rhombohedral Pd₂CuPt₄ (R3̄m, no. 166), Cu–Pd exchange defect, charge: 0
functional: ML-DFT (r2SCAN)
energy to exchange two nearby atoms: -0.03 eV

monoclinic Tb₂Ga₄Se₄S₃ (C2/m, no. 12)
functional: ML-r²SCAN and r²SCAN+rVV10
static dielectric constant: 11.1

cubic Mn (P4₁32, no. 213), dilute Sr impurity
functional: ML-DFT (r2SCAN)
heat of solution from its element: 3.00 eV

orthorhombic CuVF₇ (C222₁, no. 20)
functional: ML-r²SCAN+U+rVV10
formation energy: -2.44 eV per atom

tetragonal Mg₄SbPO (I4mm, no. 107)
functional: ML-r²SCAN and r²SCAN+rVV10
static dielectric constant: 20.6

monoclinic Fe₃ScV₄O₁₆ (P2/m, no. 10)
functional: ML-r²SCAN+U, with HSE06's ε∞
static dielectric constant: 17.3

P42/ncm AuI(001) on Fd-3m Ge(111), fit 3
functional: ML-r²SCAN+rVV10 with HSE06 band edges
valence offset (film less substrate): -0.85 eV

crystalline W3YN4 on amorphous HfO2 with 4.5 O/nm² between them
functional: ML-DFT (r2SCAN)
remark: a learned potential made the glass
unrelaxed work of separation: 4.07 J/m²

YAlFe4MoC2 (I-4m2)
functional: ML-DFT (r2SCAN)
bulk modulus: 155 GPa

tetragonal KSmP₂S₆ (I4̄, no. 82), temp. 300 K
functional: ML-r²SCAN+rVV10
isotopically pure lattice thermal conductivity: 0.88 W/(m K)

Y2Mg3Pd2 (C2/m)
functional: ML-DFT-LDA
formation energy: -0.58 eV per atom

Y5CAt4 (R-3m)
functional: ML-DFT (r2SCAN)
formation energy: -0.95 eV per atom

Ta2MoO6 (P-31m), (0001) surface
functional: ML-r²SCAN+U+rVV10
ionization energy: 4.33 eV

melt-quenched amorphous Ge₁₉Si₇S₂₅Te₄₉
functional: ML-r²SCAN+D3
remark: a learned potential made the glass
formation energy: -0.10 eV/atom

(010)-oriented orthorhombic La₃GaRe₃Si₉ surface (Fddd, no. 70)
functional: ML-DFT (r2SCAN)
work function: 3.87 eV

(010)-oriented orthorhombic Sr₂BeN₂ surface (Ibam, no. 72)
functional: ML-DFT (r2SCAN)
adsorption energy of H2O by r2SCAN: -0.93 eV

Nb₃Ga₂/4H-SiC (0001̄) Schottky contact
functional: ML-r²SCAN with HSE06 band edges
remark: this method failed a lab check
electron barrier: 1.66 eV

Sc5Sn3 on CdSe(10-10)
functional: ML-r²SCAN with HSE06 band edges
remark: this method failed a lab check
electron barrier: -0.35 eV

junction between Ga₀.₅Al₀.₅N and Al₀.₉₃₇₅In₀.₀₆₂₅N grown on GaN(0001)
functional: ML-HSE06 + SOC
remark: this method failed a lab check
electron barrier from the first layer into the second: 0.40 eV

InGaSb₂ (001) [zincblende (100)] deposited on ZnSe₂ (100)
functional: ML-r²SCAN+rVV10 with HSE06 band edges
valence offset (film less substrate): 0.70 eV

cubic Sc₃CrAs₄O₁₂ (Pn3̄, no. 201)
functional: ML-r²SCAN+U
shear modulus: 40.2 GPa

monoclinic LiTiAlP₂Se₆ (Cm, no. 8)
functional: ML-DFT (r2SCAN)
electron effective mass: 1.51 electron masses

junction between Ga₀.₉₃₇₅In₀.₀₆₂₅Sb and Ga₀.₆₂₅In₀.₃₇₅As grown on InP(001)
functional: ML-HSE06 + SOC
remark: this method failed a lab check
hole barrier from the first layer into the second: 0.82 eV

tetragonal Ba₅Zn₅In₆GaPd₄ (I4/m, no. 87)
functional: ML-DFT (r2SCAN)
shear modulus: 17.3 GPa